Estimates from a network trained on simulations for real and hypothetical materials (not simulated directly)

crystal  method  remark  result
interface of SrGeO3 with Sr0.5Ca0.5TiO3 (substrate: SrZrO3(001))  an ML model of a dielectric-dependent hybrid+SOC  this method failed a lab check  hole barrier from SrGeO3 into Sr0.5Ca0.5TiO3 0.06 eV
β-Al0.25In0.25Ga1.5O3/β-Al1.25Ga0.75O3 on β-Al0.75Ga1.25O3(001)  an ML model of a dielectric-dependent hybrid+SOC  this method failed a lab check  hole barrier from β-Al0.25In0.25Ga1.5O3 into β-Al1.25Ga0.75O3 0.27 eV
interface of LaSc0.75Lu0.25O3 with BaSn0.5Ge0.5O3 (substrate: SrHf0.5Ti0.5O3(001))  an ML model of a dielectric-dependent hybrid+SOC  this method failed a lab check  hole barrier from LaSc0.75Lu0.25O3 into BaSn0.5Ge0.5O3 0.49 eV
interface of YInO3 with LaScO3 (substrate: Y0.5Bi0.5Ga0.75Lu0.25O3(001))  an ML model of a dielectric-dependent hybrid+SOC  this method failed a lab check  hole barrier from YInO3 into LaScO3 0.15 eV
interface of PbZrO3 with KTaO3 (substrate: La0.5Bi0.5LuO3(001))  an ML model of a dielectric-dependent hybrid+SOC  this method failed a lab check  hole barrier from PbZrO3 into KTaO3 0.66 eV
KNb0.75Sb0.25O3/K0.5Na0.5SbO3 on Ba0.5Pb0.5Zr0.5Sn0.5O3(001)  an ML model of a dielectric-dependent hybrid+SOC  this method failed a lab check  hole barrier from KNb0.75Sb0.25O3 into K0.5Na0.5SbO3 0.29 eV
interface of PbSnO3 with PbZrO3 (substrate: SrHfO3(001))  an ML model of a dielectric-dependent hybrid+SOC  this method failed a lab check  hole barrier from PbSnO3 into PbZrO3 -0.30 eV
interface of β-(Al0.25Ga0.75)2O3 with β-AlIn0.5Ga0.5O3 (substrate: β-Al0.75In0.5Ga0.75O3(010))  an ML model of a dielectric-dependent hybrid+SOC  this method failed a lab check  hole barrier from β-Al0.5Ga1.5O3 into β-AlIn0.5Ga0.5O3 0.18 eV